Estimates for ideal, clean interfaces

compound	theory	remark	work of separation [J/m²]
BiI3(01-12)/LaAsTe(001) interface	surrogate r2SCAN+rVV10	-	0.8
Nb(100)/hexagonal NbN(10-10) interface	surrogate r2SCAN+rVV10	-	3.8
Ag(111)/YCrO3(001) interface	surrogate r2SCAN+rVV10	this method failed a lab check: work of separation	1
bcc W(110)/CaBr2(010) interface	surrogate r2SCAN+rVV10	this method failed a lab check: work of separation	0.7
SrGa4(103)/tetragonal GeO2(110) interface	surrogate r2SCAN+rVV10	this method failed a lab check: work of separation	1.1
NbGa3(101)/Cd(0001) interface	surrogate r2SCAN+rVV10	-	1.7
HoTl(111)/PrMg2(111) interface	surrogate r2SCAN+rVV10	-	1.9
Fd-3m MgCu2(100) on Fd-3m YPt2(100)	surrogate r2SCAN+rVV10	-	2.7
TbHg(100)/Er2O2Se(01-11) interface	surrogate r2SCAN+rVV10	this method failed a lab check: work of separation	1.9
TiC(100)/ZrSiO4(110) interface	surrogate r2SCAN+rVV10	this method failed a lab check: work of separation	0.9
Y2C3(110)/VFeSb(110) interface	surrogate r2SCAN+rVV10	this method failed a lab check: work of separation	2.8
CuBSe2(101)/ZnF2(100) interface	surrogate r2SCAN+rVV10	-	0.4